Wherever a method is named below, the value is a machine-learned estimate of what it would give, not a calculation or measurement. Some random noise has been added.

The short answer is that the surrogate r2SCAN energy of segregation (dopant at the optimal interface site minus dopant in the semiconductor) for Be on a host lattice site where ScGa2 meets Si(001) (remark: an idealized interface) is -2.2 eV.
The surrogate HSE06 result for the neutral binding energy (referenced to the two isolated neutral defects, positive if pairing is favoured) of the nearest-neighbour pair of the Te_As substitutional defect and Ta at an interstitial site in zinc-blende BAs is 0.2 eV.
With surrogate r2SCAN, the relaxed separation energy per unit area for an interface holding 1/4 ML of O between In(101) and tetragonal zirconia-type ZrO2(101) (remark: not checked against measurements) is 0.88 J/m2.
Surrogate r2SCAN best-site segregation energy for a single Ti interstitial at the interface that Ge(111) forms with Mo3Ge (remark: an idealized interface): about -2.9 eV.
Question: For a single S3V defect in germanium after capturing an extra Cr atom between lattice sites (remark: all defects neutral), what is the incremental interstitial binding energy in surrogate HSE06? Answer: 2.1 eV.
Question: For an overlayer of Rh(111) on SiO2(111) (α-cristobalite structure) with 4.8 H atoms per square nanometre at the buried interface (remark: this method failed a lab check: a work of adhesion's change between two substrates), what is the interfacial work of separation in surrogate r2SCAN+rVV10? Answer: about 0.8 J/m².
For an interstitial Zn atom bound to a monovacancy with three P substituted in its first shell in Ge (Fd-3m), we find the surrogate HSE06 capture energy (drop in energy on adding one neutral interstitial to the neutral cluster) to be 4.30 eV.
For substitutional Be on the Si site at the junction of NbNi3 and SiGe(001) (remark: an idealized interface), we find the surrogate r2SCAN segregation energy (best interface site versus semiconductor bulk, negative values favour pile-up) to be -1.0 eV.
Note on a defect pair in Si (Fd-3m) with vanadium occupying one Si site next to vanadium at an interstitial site: neutral-pair binding energy (positive when the pair is more stable than its separate neutral parts) with surrogate HSE06 is 2.12 eV.
Surrogate r2SCAN dopant segregation energy (best interface site relative to the semiconductor interior, negative if the interface is preferred) for an interstitial Cl atom sitting between the amorphous Sc0.9Si0.1O1.55 film and the Ge(001) surface (remark: an idealized interface; a learned potential made the glass): -3.2 eV.
We report the surrogate HSE06 complex binding energy (sum of the two neutral formation energies minus that of the neutral pair) for a defect pair in SrTiO3 (I4/mcm) with Fe occupying one Ti site next to one C atom in an interstitial position as 2.5 eV.
Using surrogate HSE06, we find that the binding energy (energy released when two neutral defects form a neutral pair) for zinc-blende CdTe with a single Co interstitial sitting right next to an extra B atom between lattice sites is about 3.1 eV.
Based on surrogate HSE06, the binding energy for Ba at a site normally held by Ge and a single Nb interstitial on neighbouring sites in Ge (Fd-3m) (remark: all defects neutral) is estimated at 2.4 eV.
